Predictions of a model fitted to DFT for known or invented materials.

[ML-r2SCAN] Zr2TcAl (P4/mmm): interband ε2 (1 eV) = 28.1
[ML-r2SCAN] Cu2SnAlSe4 (I-42m): interband ε2 (1 eV) = 3.30
[ML-r2SCAN] TaRhCoCu (F-43m): interband ε2 (1 eV) = 38.3
[ML-r2SCAN+rVV10] HfGaTeSe2 (Pm): interband ε2 (1 eV) = 2.18
[ML-r2SCAN] Pt14WFe (Cmmm): interband ε2 (1 eV) = 69
[ML-r2SCAN] Ca12SbC7N4 (Pmm2): interband ε2 (1 eV) = 3.33
[ML-r2SCAN] Hf2MoZn2 (Cmmm): interband ε2 (1 eV) = 26.9
[ML-r2SCAN+rVV10] BaAuZnSb (P21/m): interband ε2 (1 eV) = 14.2
[ML-r2SCAN+rVV10] La4RhKSe2 (P2/m): interband ε2 (1 eV) = 16.2
[ML-r2SCAN] ZrPdIn (P63/mmc): interband ε2 (1 eV) = 29.0
[ML-r2SCAN] Ca2YMgS4 (P2/m): interband ε2 (1 eV) = 0.84
[ML-r2SCAN] NdFe2As2 (I4/mmm): interband ε2 (1 eV) = 27.5
[ML-r2SCAN] BaRu8Pd4 (I4/mmm): interband ε2 (1 eV) = 71
[ML-r2SCAN] Ni3Al3Zn (R-3m): interband ε2 (1 eV) = 10.6
[ML-r2SCAN] Sr4NbB8Rh18 (R-3m): interband ε2 (1 eV) = 36.6
[ML-r2SCAN] Ba8Zn12In9Sn6Au5 (P4/mmm): interband ε2 (1 eV) = 34.5
[ML-r2SCAN] TaPt2Ag (P4/mmm): interband ε2 (1 eV) = 33.4
[ML-r2SCAN] Sr2CaSc4Al10Ni5 (P3m1): interband ε2 (1 eV) = 29.4
[ML-r2SCAN+U] NaWS3 (Pm-3m): interband ε2 (1 eV) = 3.25
[ML-r2SCAN] ZnMoN2 (I41md): interband ε2 (1 eV) = 1.72
[ML-r2SCAN] Ti3Al3GaPt24Pb (P-4m2): interband ε2 (1 eV) = 33.7
[ML-r2SCAN] SrLaGaCu3Ir3 (Cmcm): interband ε2 (1 eV) = 33.8
[ML-r2SCAN] Y3NiAl3 (Cmcm): interband ε2 (1 eV) = 34.6
[ML-r2SCAN] MgNi2Si2 (P4/mbm): interband ε2 (1 eV) = 25.0
[ML-r2SCAN] RuIrPdPt (P4mm): interband ε2 (1 eV) = 91
[ML-r2SCAN] Nb5Mn4Ga (P4/mmm): interband ε2 (1 eV) = 40.8
[ML-r2SCAN] Sr6Ag5S (Immm): interband ε2 (1 eV) = 10.6
[ML-r2SCAN] Gd7GaFeNi21B7 (Cm): interband ε2 (1 eV) = 41.0
[ML-r2SCAN] Sr2Y14PdPt9 (I4mm): interband ε2 (1 eV) = 30.4
[ML-r2SCAN+rVV10] PdSbS4 (C2/m): interband ε2 (1 eV) = 6.3
[ML-r2SCAN] Sc5Al3TcH6Au3 (Pbcm): interband ε2 (1 eV) = 28.9
[ML-r2SCAN] Y3ZnGa3 (C2/m): interband ε2 (1 eV) = 33.5